Estimated by a model fitted to DFT

{"compound": "film of Ti(10-11) (P6_3/mmc) on BAsO4(100) (I-4)", "method": "surrogate r²SCAN+rVV10", "remark": "this method failed a lab check: work of separation", "work per unit area to separate the interface into two free surfaces [J m⁻²]": 5}